compound & theory & remark & material density [g/cm3] \\
\hline
amorphous Si80Al14Ge6 oxide & ML-r2SCAN+rVV10 & a learned potential made the glass & 2.4 \\